Estimated by a model fitted to DFT

SrAl₄O₇ (100)/PtF₄ (010) | ML-r2SCAN+rVV10 | work of separation (WoS) 1.32 J/m2
Ga (001)/Pd₃Te₂ (010) | ML-r2SCAN+rVV10 | work of separation (WoS) 1.89 J/m2
YB₄ (100)/HoAs (100) | ML-r2SCAN+rVV10 | work of separation (WoS) 1.49 J/m2
W (110) coating on MgCO₃ (10−14) | ML-r2SCAN+rVV10 (remark: this method failed a lab check: a work of adhesion's change between two substrates) | interfacial cleavage energy 0.79 J/m2
NiB (110)/Ca₃BiN (110) | ML-r2SCAN+rVV10 (remark: this method failed a lab check: work of separation) | work of separation (WoS) 2.01 J/m2
LaGa₂ (0001)/Ag₅SbS₄ (010) | ML-r2SCAN+rVV10 (remark: this method failed a lab check: work of separation) | work of separation (WoS) 2.35 J/m2
PrMg (111)/TbMg (111) | ML-r2SCAN+rVV10 | work of separation (WoS) 2.46 J/m2
Mo (110)/Cu₂CdGeTe₄ (001) | ML-r2SCAN+rVV10 (remark: this method failed a lab check: work of separation) | work of separation (WoS) 2.55 J/m2
CoSn (0001)/BaAg₅ (0001) | ML-r2SCAN+rVV10 | work of separation (WoS) 2.06 J/m2
TaN (10-11) (P-62m)/Ti₃B₄ (001) | ML-r2SCAN+rVV10 | work of separation (WoS) 3.55 J/m2
PbBi₂S₄ (001)/CuInSe₂ (110) | ML-r2SCAN+rVV10 | work of separation (WoS) 0.45 J/m2
Ni₂Ge (001)/Mg₂PN₃ (100) | ML-r2SCAN+rVV10 (remark: this method failed a lab check: work of separation) | work of separation (WoS) 1.74 J/m2
DyH₂ (111)/GaSe (0001) (P6₃/mmc) | ML-r2SCAN+rVV10 (remark: this method failed a lab check: work of separation) | work of separation (WoS) 0.83 J/m2
Hf (0001) coating on KCl (001) | ML-r2SCAN+rVV10 (remark: this method failed a lab check: a work of adhesion's change between two substrates) | interfacial cleavage energy 0.53 J/m2
tetragonal YSi₂ (103)/NbB₂ (0001) | ML-r2SCAN+rVV10 | work of separation (WoS) 3.92 J/m2
VIr₃ (110)/hexagonal La (0001) | ML-r2SCAN+rVV10 | work of separation (WoS) 4.44 J/m2